1. CuMg15S16 (space group I4/mmm), S migration by the interstitial mechanism, path: the easiest: ML-r²SCAN+rVV10 on a learned potential's paths activation energy for migration 0.56 eV
2. Zn2SnSe3 (space group C2), Zn(i) migration, ion charge: 2, path: the easiest: ML-HSE06 on a learned potential's paths activation energy for migration 0.54 eV
3. BaSc2S4 (space group Cmcm), Va(Ba) migration, ion charge: 2, path: the easiest: ML-HSE06 on a learned potential's paths activation energy for migration 1.15 eV
4. Zr4Pb3C2 (space group P63/mmc), Zr migration by the interstitial mechanism, path: the easiest: ML-r²SCAN on a learned potential's paths activation energy for migration 1.35 eV
5. RaSrTi3Sn3O13 (space group P63/m), Va(Ra) migration, ion charge: 2, path: the easiest: ML-r²SCAN+U on a learned potential's paths activation energy for migration 3.33 eV
6. ScW2C3 (space group P-6m2), Sc(i) migration, path: the easiest: ML-r²SCAN on a learned potential's paths activation energy for migration 1.08 eV
7. RbFeNbSe3 (space group P21/m), Va(Fe) migration, ion charge: 1, path: the easiest: ML-HSE06 on a learned potential's paths activation energy for migration 1.10 eV
8. CdZn3Te4 (space group P-43m), Zn migration by the interstitial mechanism, charge: 2, path: the easiest: ML-r²SCAN on a learned potential's paths activation energy for migration 0.61 eV
9. ordered HfGe0.125Sn0.875 (space group P-1), Va(Sn) migration, path: the easiest: ML-r²SCAN on a learned potential's paths activation energy for migration 0.80 eV
10. AuBiSb (space group I4/mmm), Au(i) migration, path: the easiest: ML-r²SCAN on a learned potential's paths activation energy for migration 0.30 eV
11. MnNi2Ge4B2Ru20 (space group P4mm), Va(Ru) migration, path: the easiest: ML-r²SCAN on a learned potential's paths activation energy for migration 2.13 eV
12. TlMnBF6 (space group P321), Tl migration by the interstitial mechanism, charge: 1, path: the easiest: ML-HSE06 on a learned potential's paths activation energy for migration 0.15 eV
13. Cu2MgSnSe4 (space group Pmn21), Cu(i) migration, ion charge: 1, path: the easiest: ML-HSE06 on a learned potential's paths activation energy for migration 0.23 eV
14. zinc blende MgO, Va(Mg) migration, ion charge: 2, path: the easiest: ML-HSE06 on a learned potential's paths activation energy for migration 1.24 eV
15. PbSn3O8 (space group C222), O migration by the vacancy mechanism, charge: -2, path: the easiest: ML-HSE06 on a learned potential's paths activation energy for migration 1.00 eV
16. PbFe(SeO4)2 (space group C2/m), Va(O) migration, ion charge: -2, path: the easiest: ML-HSE06 on a learned potential's paths activation energy for migration 0.75 eV
17. Cu3Ge (space group Pmmn), Cu(i) migration, path: the easiest: ML-r²SCAN on a learned potential's paths activation energy for migration 0.03 eV
18. CoC3 (space group P-6m2), Va(C) migration, path: the easiest: ML-r²SCAN on a learned potential's paths activation energy for migration 1.19 eV
19. La3Bi5Tc8O40 (space group P1), Va(Bi) migration, ion charge: 1, path: the easiest: ML-r²SCAN on a learned potential's paths activation energy for migration 1.91 eV
20. K2Rb6Mn3V4ZnS16 (space group P1), Va(Rb) migration, ion charge: 1, path: the easiest: ML-r²SCAN+rVV10 on a learned potential's paths activation energy for migration 0.56 eV
21. SrZrO3 (space group Pm-3m), Va(O) migration, ion charge: -2, path: the easiest: ML-HSE06 on a learned potential's paths activation energy for migration 0.46 eV
22. ScNiB3 (space group P-6m2), B(i) migration, path: the easiest: ML-r²SCAN on a learned potential's paths activation energy for migration 0.74 eV
23. Lu6WO12 (space group R-3), O migration by the vacancy mechanism, charge: -2, path: the easiest: ML-HSE06 on a learned potential's paths activation energy for migration 1.04 eV
24. Ta2NbC3 (space group P-3m1), Va(Ta) migration, path: the easiest: ML-r²SCAN on a learned potential's paths activation energy for migration 3.59 eV
25. Al4SbAs6P3 (space group P-43m), Va(Al) migration, ion charge: 3, path: the easiest: ML-HSE06 on a learned potential's paths activation energy for migration 1.79 eV
26. ZrFe2Hg2PdO8 (space group C2/c), Va(Hg) migration, ion charge: 2, path: the easiest: ML-r²SCAN on a learned potential's paths activation energy for migration 0.99 eV
27. Co2GaB2 (space group Cmmm), Va(B) migration, path: the easiest: ML-r²SCAN on a learned potential's paths activation energy for migration 0.77 eV
28. BaZnIn2Al (space group P-3m1), Ba(i) migration, path: the easiest: ML-r²SCAN on a learned potential's paths activation energy for migration 0.51 eV
29. orthorhombic inverse perovskite Ca3SiO (space group Pnma), Ca(i) migration, ion charge: 2, path: the easiest: ML-r²SCAN+rVV10 on a learned potential's paths activation energy for migration 0.25 eV
30. NaBr·H2O (space group Cmcm), Na(i) migration, ion charge: 1, path: the easiest: ML-r²SCAN on a learned potential's paths activation energy for migration 0.21 eV
31. InYO3 (space group C2/c), Va(O) migration, ion charge: -2, path: the easiest: ML-r²SCAN on a learned potential's paths activation energy for migration 0.71 eV
32. Cu2HgGeS4 (space group I-42m), Cu(i) migration, ion charge: 1, path: the easiest: ML-r²SCAN on a learned potential's paths activation energy for migration 0.25 eV